Surrogate-model predictions

We ran surrogate HSE06 on a Cu atom at an interstitial site beside Nb in place of one Hf atom in monoclinic HfO2 (P21/c) and found that its Fermi-level-dependent binding energy at the conduction band's bottom is 0.2 eV.
We ran surrogate HSE06 on a V_In vacancy beside an Y_Zn substitution in InGaZnO4 (P2/m) (an ordered alloy) and found that its charge-conserving binding energy for Y_Zn(+1) + v_In(0) → Y_Zn–v_In(+1) is 0.37 eV.
We ran estimated HSE06 on the La_Hf-V_Hf pair in HfZrO4 (Pc) (an ordered alloy) and found that its binding energy (positive if they attract) (Fermi level at the conduction band's bottom) is -0.16 eV.
When Cl at a site normally held by S next to one F atom in place of a host S atom in 2H-MoS2 (P63/mmc) is calculated with ML-predicted HSE06, the complex binding energy, Cl_S(0) + F_S(0) → Cl_S–F_S(0) is 0.49 eV.